Rough figures, taken from calculations and perturbed at random.

Q: What is the approximate r2SCAN activation energy of diffusion for diffusion of cobalt-site titanium via cobalt vacancies in hcp Co (No. 194)? A: 2.22 eV.
The entry for a strontium-on-hafnium substitution adjacent to a strontium-on-hafnium substitution in HfO2 (No. 29) records the approximate HSE06 metastable transition level below conduction band (-2/-3) as about 4.5 eV.
Result for N on Ge's site in diamond-cubic Ge (Fd-3m), approximate HSE06 level, transition level below conduction band (0/-1): 0.5 eV.
Result for a (10-11) grain boundary in Ru with P in hole 1, approximate r2SCAN level, segregation energy per defect: about -0.79 eV.
